Estimated by a model fitted to DFT

According to surrogate r2SCAN+rVV10, Os(0001) on Zr-terminated SrZrO3(010) (remark: this method failed a lab check: a work of adhesion's change between two substrates) has a work of separation of 1.67 J m⁻².
According to surrogate r2SCAN+rVV10, P63/mmc Lu(0001) on Fm-3m MgO(100) (remark: this method failed a lab check: work of separation) has a work of separation of 1.12 J m⁻².
At the surrogate r2SCAN+rVV10 level, P213 PdGa(100) on Pm-3m Ca3PN(100) (remark: this method failed a lab check: work of separation) shows a work of separation of 1.63 J m⁻².
According to surrogate r2SCAN+rVV10, a film of V8N(110) on TaN(10-10) [P-6m2] has a work of separation of 4.07 J m⁻².
According to surrogate r2SCAN+rVV10, Pm-3m RuAl(110) on Immm CsS(011) (remark: this method failed a lab check: work of separation) has a work of separation of 1.25 J m⁻².
According to surrogate r2SCAN+rVV10, Pbcn Mo2C(111) on C2/m ZnV2O6(001) (remark: this method failed a lab check: work of separation) has a work of separation of 2.05 J m⁻².
At the surrogate r2SCAN+rVV10 level, a film of Ti2O(10-10) on SrSi6N8(100) (remark: this method failed a lab check: work of separation) shows a work of separation of 4.55 J m⁻².
At the surrogate r2SCAN+rVV10 level, a film of W2C(010) on PtGe2(110) shows a work of separation of 2.99 J m⁻².